Estimates, from a fitted model

# ML-estimated bulk modulus K [gigapascals]; ML-estimated Debye temperature [kelvins]; ML-estimated formation enthalpy [eV per atom]; ML-estimated average volume per atom [Å³]
RbGa2As2 | 33.9 228 -0.53 26.1
zinc hexafluorosilicate (ZnSiF6) | 28.6 415 -3.20 11.42
Hf2Se5 | 40.6 199 -1.35 24.2
Br2O3 | 16.6 188 -0.04 17.89
EuPt3B0.456Ge0.024 | 165 212 -0.82 16.99
CoFeO2 | 164 460 -1.40 10.51
I4/mcm V0.97Sb1.9Mn0.1 | 85 260 -0.19 20.3
TlScCr4Se8 | 67 250 -0.90 21.4
Ce6MgAl2W6S25 | 68 275 -1.49 21.5
BaNaF3 | 55 352 -3.71 15.58
CrRhP | 178 395 -0.66 13.19
I4/mcm Mo5SnB2 | 248 433 -0.27 13.44
C2/m Na2FeO3 | 75 443 -1.69 11.48
EuTeO4 | 107 349 -2.29 13.60
CuGdSeO | 90 266 -2.16 16.81
Sm2Tl3Pb3I3O9 | 36.4 166 -1.65 21.7